formula, symmetry, functional, modulus of rigidity (G) [GPa]
AcAm7As6Pb2, P1, ML-r2SCAN+rVV10, 31
Cs2LaAs2Se9, P21, ML-r2SCAN+rVV10, 10